Estimates, from a fitted model

Columns: ML-estimated Debye temperature [kelvins]; ML-estimated linear coefficient of thermal expansion [10⁻⁶/K]; ML-estimated volume per atom [Å^3]; ML-estimated Young modulus [GPa]
HfTaSi$_4$Te$_{16}$Mo$_8$ | 210, 11.6, 24.7, 70
GeAg$_2$N$_2$ | 280, 11.6, 14.06, 102
Li$_6$Cd$_{16}$Au$_7$ | 190, 24.3, 18.39, 62
Re$_7$Si$_3$ | 340, 7.4, 13.78, 332
LaAuC$_2$ | 280, 9.5, 17.38, 112
TiTa2 | 210, 7.1, 18.02, 107
BaFeAsF (#129) | 290, 16.3, 20.3, 83
VRhSi | 500, 8.9, 13.43, 275
ScZnTa | 320, 10.0, 18.46, 153
Ag4HoI3O11 | 210, 21.1, 15.43, 46.6
Rh$_3$O$_4$ | 460, 6.6, 10.58, 220
YP$_3$ | 380, 9.7, 19.45, 109
Gd$_2$CdGe$_2$ | 270, 13.3, 22.8, 115
Mg0.15Zn0.85Te | 220, 7.8, 28.9, 55
LuSiPd | 280, 11.9, 17.54, 160
Ge$_2$Re$_3$Si$_5$ | 500, 8.3, 13.65, 352